formula	space group	method	estimated band gap [eV]
Cu₂₃Sn₆	Fm3̄m	ML-DFT-HSE06	0.00
AlCuP₄Si₂	I4̄2m	ML-QSGW	1.58
C23H14N2	P21	ML-GW (G₀W₀@HSE06)	3.86
Cu3Mo2O8(OH)2	P-1	ML-DFT-HSE06	3.82
Ag4H3F	C2/m	ML-DFT-HSE06	0.09
KCdInAs2	Pnma	ML-HSE06+D3	0.55
C₂₁H₁₄N₂O₂	P1̄	ML-DFT-HSE06	2.82
Hf₂N₂O	C2/c	ML-DD-r2SCANH with spin-orbit coupling	3.52
AgLi₄Na₂PS₈	Fmm2	ML-DFT-HSE06	2.71
Ca₃I₈K₂	C2/m	ML-DFT-HSE06	5.08
Li2HfSiO5	P4/nmm	ML-DFT-HSE06	6.41
C6H6ClNO2	P21/m	ML-DFT-HSE06	3.70
ClH	I4mm	ML-DFT-HSE06	6.98
Mg₃O₆W	I23	ML-HSE06 with spin-orbit coupling	4.77
Ba2Cu6P5	I4/mmm	ML-DFT-HSE06	0.00
CePo₁₁Rb₁₀Si₃	C2/m	ML-DFT-HSE06	1.31